Machine-learning estimates, not calculations

| Compound | Space group | Case | Method | Result |
|---|---|---|---|---|
| InGaZnO4 | P2/m | extra O atom between lattice sites immediately neighbouring the Sc-on-Ga substitution, an ordered alloy | ML-estimated HSE06 | energy lowering upon pairing, Sc_Ga(0) + O_i(+1) + h⁺ → Sc_Ga–O_i(+2) 0.56 eV |
| 4H-SiC | - | F at a C site next to Zn on the C site | ML-predicted HSE06 | neutral-state association energy 4 eV |
| 2H-MoS2 | - | nearest-neighbor pair of the Mo vacancy and Sc substituting for Mo | ML-estimated HSE06 | binding energy (positive if they attract) (between neutral defects) 1.11 eV |
| monoclinic ZrO2 | P21/c | 1NN complex of C at a site normally held by Zr with an interstitial F atom | estimated HSE06 | charge-conserving binding energy for C_Zr(0) + F_i(-1) → C_Zr–F_i(-1) 1.03 eV |